Surrogate-model predictions for known or invented materials.

We ran ML-DFT-r2SCAN on CaZnSnRuO6 (P21/m) (at 300 K) and found that its percent of heat-carrying phonon scattering due to four-phonon processes is 8.5.

We ran ML-r2SCAN+rVV10 on the (11-1) surface of BiSSe (C2/m) and found that its ESS − EV (filled surface states) is 0.124 eV.